Surrogate-model predictions

interface between TiN (001) and Re-terminated ReB2 (0001) (rhenium diboride structure) / surrogate r2SCAN+rVV10 (remark: this method has passed no lab check, and failed one on pairs that react) / work of separation 2.96 J/m²
CuGaSe2 (101) deposited on MnO2 (110) / surrogate r2SCAN+rVV10 / work of separation 1.17 J/m²
P6/mmm NbB2(0001) on P63mc AlN(0001)A / surrogate r2SCAN+rVV10 (remark: this method failed a lab check: work of separation) / work of separation 4.4 J/m²
Pd(111) on B-ended ScB2(11−21) (aluminium diboride structure) / surrogate r2SCAN+rVV10 (remark: this method has passed no lab check, and failed one on pairs that react) / work of separation 4.6 J/m²
BaSe3 (101) deposited on Bi2O3 (10-1) / surrogate r2SCAN+rVV10 / work of separation 0.49 J/m²
YCu5 (0001) deposited on NbIr (101) / surrogate r2SCAN+rVV10 / work of separation 4.01 J/m²
HfRu (110) deposited on CsHgF3 (110) / surrogate r2SCAN+rVV10 (remark: this method failed a lab check: work of separation) / work of separation 3.38 J/m²
Au (110) deposited on TlErS2 (0001) / surrogate r2SCAN+rVV10 (remark: this method failed a lab check: work of separation) / work of separation 0.62 J/m²